Surrogate-model predictions

| formula | space group | system | method | migration barrier [eV] |
|---|---|---|---|---|
| GaP | - | S in interstitial configuration with charge 0, zinc-blende | ML-HSE06 | 1.06 |
| BAs | F-43m | vanadium migration by the interstitial mechanism, zinc-blende, charge +2 | surrogate r²SCAN | 2.7 |